Estimated by a model fitted to DFT

When zirconium(0001) on C-terminated antiperovskite-type Ti$_3$AlC(001) is calculated with ML-estimated r²SCAN+rVV10 (remark: this method has passed no lab check, and failed one on pairs that react), the W$_{sep}$ is 3.75 J/m².
When Fd-3m ZnAl2O4(100) on P4/nmm LaOF(001) is calculated with ML-estimated r²SCAN+rVV10, the W$_{sep}$ is 2.86 J/m².
We ran ML-estimated r²SCAN+rVV10 on calcium(001) on silicon carbide (110) (zinc blende type) (remark: this method failed its lab check) and found that its W$_{sep}$ is 2.18 J/m².
When the fcc gold(111)/tetragonal AlInP$_2$(112) [zincblende (110)] interface is calculated with ML-estimated r²SCAN+rVV10 (remark: this method failed a lab check: work of separation), the W$_{sep}$ is 1.32 J/m².
We ran ML-estimated r²SCAN+rVV10 on the tetragonal Ta$_3$B$_2$(110)/zircon-type hafnium silicate (101) interface (remark: this method failed a lab check: work of separation) and found that its W$_{sep}$ is 2.43 J/m².
When the mullite-type Bi$_2$Al$_4$O$_9$(001)/rock-salt terbium nitride (100) interface is calculated with ML-estimated r²SCAN+rVV10, the W$_{sep}$ is 0.98 J/m².
When Pnma TiSi(110) on Cmc21 MoP2(010) is calculated with ML-estimated r²SCAN+rVV10, the W$_{sep}$ is 2.17 J/m².
We ran ML-estimated r²SCAN+rVV10 on P63/mcm Hf5Si3(10-10) on Cmcm La3TaO7(001) (remark: this method failed a lab check: work of separation) and found that its W$_{sep}$ is 1.97 J/m².
When the L12 CuAu$_3$(110)/cubic gallium arsenide (110) interface is calculated with ML-estimated r²SCAN+rVV10 (remark: this method failed a lab check: work of separation), the W$_{sep}$ is 1.67 J/m².
When the c-BN(111)B/rhombohedral neodymium aluminate (0001) interface is calculated with ML-estimated r²SCAN+rVV10, the W$_{sep}$ is 2.68 J/m².
When the hexagonal Nb$_3$Se$_4$(10$\bar{1}$0)/monoclinic hafnium tritelluride (001) interface is calculated with ML-estimated r²SCAN+rVV10, the W$_{sep}$ is 0.99 J/m².
When the hexagonal niobium gallium carbide (0001)/orthorhombic barium carbonate (100) interface is calculated with ML-estimated r²SCAN+rVV10 (remark: this method failed a lab check: work of separation), the W$_{sep}$ is 1.5 J/m².
When the orthorhombic titanium digermanide (010)/trigonal titanium diselenide (0001) interface is calculated with ML-estimated r²SCAN+rVV10, the W$_{sep}$ is 0.63 J/m².
We ran ML-estimated r²SCAN+rVV10 on the rutile ruthenium dioxide (110)/tetragonal dicobalt boride (211) interface and found that its W$_{sep}$ is 2.49 J/m².
We ran ML-estimated r²SCAN+rVV10 on the fcc platinum(100)/cubic LaRh$_2$(111) interface and found that its W$_{sep}$ is 3.94 J/m².
We ran ML-estimated r²SCAN+rVV10 on Li(110) on Ga2O3(0001) (corundum structure) (remark: this method failed a lab check: a work of adhesion's change between two substrates) and found that its W$_{sep}$ is 2.57 J/m².
When the bcc molybdenum(100)/tetragonal Ti$_5$Si$_4$(001) interface is calculated with ML-estimated r²SCAN+rVV10, the W$_{sep}$ is 4.97 J/m².
When the rutile iridium oxide (101)/orthorhombic IrGe(011) interface is calculated with ML-estimated r²SCAN+rVV10, the W$_{sep}$ is 1.78 J/m².
When the L10 platinum manganese (001)/B2 TiTc(100) interface is calculated with ML-estimated r²SCAN+rVV10, the W$_{sep}$ is 4.75 J/m².
We ran ML-estimated r²SCAN+rVV10 on the orthorhombic dimolybdenum carbide (010)/hexagonal magnesium(0001) interface and found that its W$_{sep}$ is 2.88 J/m².
When the trigonal tantalum hemicarbide (01$\bar{1}$1)/tetragonal Pt$_3$Ge(112) interface is calculated with ML-estimated r²SCAN+rVV10, the W$_{sep}$ is 4.21 J/m².
When P63/mmc Mg(0001) on Pm-3m SrHg(110) is calculated with ML-estimated r²SCAN+rVV10, the W$_{sep}$ is 1.25 J/m².
We ran ML-estimated r²SCAN+rVV10 on the rhombohedral diyttrium carbide (0001)/hexagonal aluminum nitride (0001)A interface (remark: this method failed a lab check: work of separation) and found that its W$_{sep}$ is 3.41 J/m².
We ran ML-estimated r²SCAN+rVV10 on the orthorhombic dimolybdenum carbide (010)/fcc silver(100) interface and found that its W$_{sep}$ is 2.65 J/m².
We ran ML-estimated r²SCAN+rVV10 on I4/mmm TiAl3(112) on Pbcn CaNb2O6(010) (remark: this method failed a lab check: work of separation) and found that its W$_{sep}$ is 1.55 J/m².
When P213 PdGa(110) on P63/mmc PtSb(10-11) is calculated with ML-estimated r²SCAN+rVV10, the W$_{sep}$ is 2.46 J/m².
We ran ML-estimated r²SCAN+rVV10 on the hexagonal thulium(10$\bar{1}$0)/CsCl-type HoHg(100) interface and found that its W$_{sep}$ is 2.62 J/m².
We ran ML-estimated r²SCAN+rVV10 on the cubic zinc sulfide (110)/hexagonal copper scandium oxide (11$\bar{2}$2) interface and found that its W$_{sep}$ is 0.99 J/m².
We ran ML-estimated r²SCAN+rVV10 on the tetragonal Ti$_5$Se$_4$(110)/hexagonal scandium diboride (11$\bar{2}$0) interface and found that its W$_{sep}$ is 1.87 J/m².
We ran ML-estimated r²SCAN+rVV10 on I4/mmm NbPd3(112) on I41/amd Sn(100) and found that its W$_{sep}$ is 2.62 J/m².
When F-43m InSb(100) on Pm-3m Na3OCl(100) is calculated with ML-estimated r²SCAN+rVV10, the W$_{sep}$ is 1.1 J/m².
We ran ML-estimated r²SCAN+rVV10 on the rhombohedral bismuth(01$\bar{1}$2)/trigonal dititanium oxide (01$\bar{1}$1) interface and found that its W$_{sep}$ is 1.95 J/m².